Q: What does ML-HSE06 give for Ag2S2O7 (C2/m)?
A: The RI is 1.667.

Q: What does ML-r2SCAN+rVV10 give for Ti(0001) on RuO2(110) (rutile structure) (remark: this method failed a lab check)?
A: The adhesion energy W_ad (capped at twice the metal's surface energy) is 4.58 J/m^2.

Q: What does ML-r2SCAN+U give for Cr2VMoO6 (R3) (at 300 K)?
A: The frequency below which phonons contribute 50% of κ_L is 88.4 1/cm.

Task: estimate the ML-r²SCAN result for Ag16Fe3La4 (R-3m).
Answer: imaginary dielectric function ε_2 (interband only) at 5 eV 5.76

Q: What does ML-r²SCAN give for SnSrSiS4 (Ama2)?
A: The E_coh per atom is 4.29 eV atom⁻¹.

Task: estimate the ML-r2SCAN+rVV10 result for C2/m TaAs2(100) on R-3m SrUO4(01-12).
Answer: shortest nearest-neighbour distance across the interface 1.88 Å

Task: estimate the ML-r2SCAN+rVV10 result for the FeSi-structured CoSi(001)/Be(0001) interface (remark: this method failed a lab check).
Answer: equilibrium wetting angle θ_eq 59 degrees

Q: What does ML-r2SCAN+U shifted to the HSE06 gap give for LiV3(MnO4)4 (Pm)?
A: The lowest photon energy with direct absorption coefficient α_dir ≥ 1 μm⁻¹ is 2.97 eV.